# A fitted model's guesses for materials that may not exist (not simulated directly)

At the ML-r²SCAN+rVV10 with HSE06 band edges level, H<sub>i</sub> in GeSeO (#14) (Δμ at the growth limit of lowest defect ΔH<sub>f</sub>) (remark: further charges may be stable) shows a formation energy with Fermi level in mid gap of 1.04 eV. At the ML-r2SCAN level, Ti2V6Bi3Ru4 (Pmmm) shows a formation energy of -0.22 eV/atom. At the ML-r²SCAN+rVV10 level, Cs2SnBr5Cl (I4mm) shows a formation energy of -1.52 eV/atom. According to ML-r2SCAN, a NbC/AlSb (110) Schottky junction has an interface energy of 1.10 J/m². At the ML-r²SCAN with hybrid band edges level, amorphous Y0.8Mg0.2O1.4 on GaN (remark: a learned potential made the glass; this method failed a lab check) shows an electron barrier of 1.35 eV. At the ML-r²SCAN+rVV10 level, Li2CaSe2 (P-3m1) shows a mean lattice thermal conductivity with one isotope of each element at 300 K by the Boltzmann equation in r2SCAN of 8.5 W/(m K). At the ML-r²SCAN+U+rVV10 and HSE06 level, K<sub>4</sub>MnBr<sub>6</sub> (#167) shows a static dielectric constant of 6.09. According to ML-r2SCAN, the Fe<sub>3</sub>Si<sub>3</sub>Se<sub>2</sub> (102) surface (#4) has a work function of 4.78 eV.